ML estimates for possibly hypothetical materials

We ran ML-RPBE on the (0 0 1) facet of tetragonal CMoNTi2 in #129 and found that its adsorption energy of atomic oxygen at the GGA-RPBE level is 0.25 eV.

When Zn vacancy hopping in cubic TeZn (ion charge: 2, path: the easiest) is calculated with ML-HSE06 on a learned potential's paths, the migration barrier E_m is 1.29 eV.

We ran ML-r2SCAN with HSE06 band edges on the point defect Al_Si in rhombohedral BaF6Si in #166 (optimal growth conditions for forming the defect) (remark: further charges may be stable) and found that its formation energy for E_F in the middle of the band gap is -1.67 eV.

We ran ML-r2SCAN on the (11-23) facet of hexagonal Fe4SY in #186 and found that its specific surface energy is 1.59 J/m^2.

When CaGd5Y2N8 in I4/mmm is calculated with ML-r2SCAN, the ΔE_f is -1.67 eV atom⁻¹.

We ran ML-r2SCAN+rVV10 on the (1 0 0) facet of orthorhombic AlCl4Cs in #62 (from the bulk band edges) and found that its ionization energy is 7.52 eV.

We ran ML-r2SCAN on LaIr2/InAs(001) and found that its specific interfacial energy is 0.11 J/m^2.

When monoclinic Ga3Ge2In3S14Zn3 in #7 is calculated with ML-r2SCAN+rVV10, the B_0 is 43.0 GPa.

When orthorhombic Br3NaSn in #36 is calculated with ML-r2SCAN+rVV10, the m_h* is 1.32 m_e.

We ran ML-HSE06+D3 on trigonal CTe2Zn3 in #144 and found that its predicted electronic band gap is 1.17 eV.

We ran ML-r2SCAN on monoclinic KSnTe3Tl in #12 and found that its shear modulus is 6.1 GPa.

When orthorhombic GaSc11VZn11 in #48 is calculated with ML-r2SCAN, the ħω_p is 2.23 eV.

When the (1 0 2) facet of tetragonal AcNbO8Th2 in #121 is calculated with ML-r2SCAN, the specific surface energy is 1.03 J/m^2.

We ran ML-r2SCAN on the (111) surface of Sr2TiAg2O7 in P4mm and found that its ionization energy is 5.65 eV.

We ran ML-r2SCAN on amorphous 82ZrO2-18TiO2 (mol%) (remark: a learned potential made the glass) and found that its dielectric constant κ (static) is 24.8.

When SiPb on amorphous Al2O3 is calculated with ML-r2SCAN (remark: a learned potential made the glass), the ideal work of separation with unrelaxed surfaces is 0.43 J/m^2.

When ML ZrS2/Pd(100) is calculated with ML-r2SCAN+rVV10 with HSE06 band edges (remark: this method failed a lab check), the Schottky barrier Φ_n is 0.63 eV.

When K2CaTaO2F5 in Pc is calculated with ML-r2SCAN, the high-frequency dielectric constant ε_∞ (r2SCAN) is 2.40.

When the (11-20) facet of trigonal Mn2Nb3Sb in #164 is calculated with ML-r2SCAN, the workfunction is 4.21 eV.

We ran ML-r2SCAN on crystalline NbZr in contact with Al2O3 (remark: a learned potential made the glass) and found that its ideal work of separation with unrelaxed surfaces is 3.66 J/m^2.

When orthorhombic Co2IrMo in #63 is calculated with ML-r2SCAN, the B_0 is 262 GPa.

We ran ML-r2SCAN+rVV10 on cubic InP(100) deposited on monoclinic Ag2ZnSiS4(010) (remark: this method failed a lab check) and found that its interface separation energy is 0.74 J/m^2.

When the (1 0 1) facet of tetragonal Fe4Ge2Na in #136 is calculated with ML-r2SCAN, the workfunction is 3.58 eV.

When ML SnS/Al(110) is calculated with ML-r2SCAN+rVV10, the work of separation without relaxation is 0.94 J/m^2.

When trigonal Ca2F2S in #164 is calculated with ML-HSE06, the predicted electronic band gap is 4.69 eV.

When the point defect Ag_Cd in tetragonal AgAlCd2S4 in #121 is calculated with ML-HSE06 (remark: further charges may be stable), the donor level (+/0) above E_v is 0.01 eV.

We ran ML-r2SCAN on the (10-11) facet of hexagonal Co6P4Y in #187 and found that its workfunction is 3.75 eV.

We ran ML-r2SCAN+rVV10 on Mo2N(001) covered by Cu(001) (remark: this method failed a lab check) and found that its work of interfacial separation per unit area is 3.02 J/m^2.

When the (001) surface of BaInBTe4 in P4/nbm is calculated with an ML model of the study of adsorption in HSE06+D4 (starting from r2SCAN's structures), the HSE06+D4 adsorption energy of hydrogen is 1.18 eV.

We ran ML-r2SCAN on the (0 1 0) facet of orthorhombic C6Ca8CrGaPt in #36 and found that its sulfur adsorption energy calculated with the r²SCAN functional is -2.85 eV.

We ran ML-r2SCAN on NbAu2/6H-SiC(0001) and found that its specific interfacial energy is 1.76 J/m^2.

We ran ML-r2SCAN+rVV10 on cubic K3AuO(110) deposited on tetragonal CdZnTe2(100) [zincblende (110)] (remark: this method failed a lab check) and found that its interface separation energy is 0.32 J/m^2.